Output of a DFT surrogate for possibly hypothetical materials (not calculations).

Task: estimate the ML model of a learned potential result for amorphous Se71Ti29 oxynitride with 34% N.
Answer: density ρ 4.1 g/cm³

Task: estimate the ML model of a learned potential result for amorphous Ti56Si29Sr15 oxide.
Answer: density ρ 3.7 g/cm³

Task: estimate the ML model of a learned potential result for amorphous Mo39Sc35Si21Sr5 oxide.
Answer: density ρ 3.9 g/cm³

Q: What does an ML model of a learned potential give for amorphous lanthanum silicon titanium oxide (Si/(La+Si+Ti) = 0.16, Ti/(La+Si+Ti) = 0.08)?
A: The density ρ is 5.5 g/cm³.

Q: What does an ML model of a learned potential give for amorphous silicon scandium oxide (Sc/(Si+Sc) = 0.1)?
A: The density ρ is 2.3 g/cm³.

Q: What does an ML model of a learned potential give for amorphous Ni18Se71Te11?
A: The density ρ is 4.4 g/cm³.

Q: What does an ML model of a learned potential give for a-Ge–Sb–Se–S (7 at.% Ge, 7 at.% Sb, 84 at.% Se and 2 at.% S)?
A: The density ρ is 4.2 g/cm³.

Q: What does an ML model of a learned potential give for a-Al–Ge–As–Se–S (20 at.% Al, 17 at.% Ge, 12 at.% As, 6 at.% Se and 45 at.% S)?
A: The density ρ is 3.1 g/cm³.

Q: What does an ML model of a learned potential give for amorphous Ta20Ge7S73?
A: The density ρ is 3.7 g/cm³.

Q: What does an ML model of a learned potential give for a-Ga–Si–Se (5 at.% Ga, 45 at.% Si and 50 at.% Se)?
A: The density ρ is 3.4 g/cm³.

Q: What does an ML model of a learned potential give for amorphous Sc41La38Sb21 oxynitride with 14% N?
A: The density ρ is 5.1 g/cm³.

Q: What does an ML model of a learned potential give for amorphous Si51Mg39Sc10 oxynitride with 36% N?
A: The density ρ is 2.9 g/cm³.